Estimated by a model fitted to DFT

## zinc-blende ZnSe (F-43m), Al on Zn's site next to Fe on Zn's site
ML-HSE06 results
binding energy (positive if they attract) (Al_Zn(+1) + Fe_Zn(0) → Al_Zn–Fe_Zn(+1)): 0.12 eV

## silicon, nearest-neighbor Ag_Si–Sn_Si pair
estimated HSE06 results
remark: shallow levels aren't counted
transition level above valence band (0/-1): 0.77 eV

## alpha-quartz GeO2 (P3121), N on O's site next to Zr on Ge's site
surrogate HSE06 results
remark: shallow levels aren't counted
transition level above valence band (+1/0): 1.83 eV

## monoclinic hafnia, nearest-neighbor Cd_Hf–Ta_Hf pair
ML-HSE06 results
remark: shallow levels aren't counted
transition level above valence band (+1/0): 0.87 eV

## gallium arsenide, nearest-neighbor La_Ga–V_Ga pair
ML-estimated HSE06 results
remark: shallow levels aren't counted
transition level above valence band (-1/-2): 0.61 eV

## indium phosphide, nearest-neighbor Hf_In–Zn_In pair
ML-predicted HSE06 results
binding energy (positive if they attract) (Hf_In(+1) + Zn_In(-1) → Hf_In–Zn_In(0)): 0.3 eV

## 4H-SiC (P63mc), vacancy of Si next to interstitial Cr
ML-estimated HSE06 results
binding energy (positive if they attract) (between neutral defects): 5.35 eV

## α-Al2O3 (R-3c), Hf on Al's site next to interstitial Cu
surrogate HSE06 results
remark: shallow levels aren't counted
transition level above valence band (+2/+1): 5.96 eV